Estimates for ideal, clean interfaces

Pm-3m ErMg(100) on C2/m NbSb2(20-1) / ML-r2SCAN+rVV10 / ideal work of separation 2.65 J/m²
TbTe(100) (Fm3̄m) on Mo(110) (Im3̄m) / ML-r2SCAN+rVV10 / ideal work of separation 2.18 J/m²
Fm-3m Xe(111) on P63/mmc WSe2(0001) / ML-r2SCAN+rVV10 / ideal work of separation 0.16 J/m²
NdZn(110) (Pm3̄m) on Cu(110) (Fm3̄m) / ML-r2SCAN+rVV10 / ideal work of separation 2.79 J/m²
I4mm Pb2ZrTiO6(100) [perovskite (110)] on Fm-3m LaP(100) / ML-r2SCAN+rVV10 / ideal work of separation 1.12 J/m²
Ti₃Al(0001) (P6₃/mmc) on YB₆(111) (Pm3̄m) / ML-r2SCAN+rVV10 / ideal work of separation 4.09 J/m²
Ta₂Ni(110) (I4/mcm) on InAs(111)A (F4̄3m) / ML-r2SCAN+rVV10 (remark: this method failed a lab check: work of separation) / ideal work of separation 2.93 J/m²
Mo(110) (Im3̄m) on GdGaO₃(001) (Pnma) / ML-r2SCAN+rVV10 (remark: this method failed a lab check: work of separation) / ideal work of separation 2.46 J/m²
NbAs(001) (I4₁md) on Rb₂S₃(010) (Cmc2₁) / ML-r2SCAN+rVV10 (remark: this method failed a lab check: work of separation) / ideal work of separation 3.01 J/m²
HoTl(110) (Pm3̄m) on In₂O₃(110) (Ia3̄) / ML-r2SCAN+rVV10 (remark: this method failed a lab check: work of separation) / ideal work of separation 3.25 J/m²
ZrO₂(110) (Fm3̄m) on IrF₃(101̄4) (R3̄c) / ML-r2SCAN+rVV10 / ideal work of separation 3.3 J/m²
Cmcm ScGe(001) on I4/mmm TiH2(101) / ML-r2SCAN+rVV10 / ideal work of separation 1.77 J/m²
Ti₂AlN(0001) (P6₃/mmc) on CsAgO(110) (I4/m) / ML-r2SCAN+rVV10 (remark: this method failed a lab check: work of separation) / ideal work of separation 3.27 J/m²
Hf(101̄1) (P6₃/mmc) on ZrB₂(112̄0) (P6/mmm) / ML-r2SCAN+rVV10 / ideal work of separation 5.01 J/m²
PbS(110) (Fm3̄m) on PbTiO₃(100) (P4mm) / ML-r2SCAN+rVV10 / ideal work of separation 0.75 J/m²
ThNi₂(101̄1) (P6/mmm) on TbHg(110) (Pm3̄m) / ML-r2SCAN+rVV10 / ideal work of separation 2.49 J/m²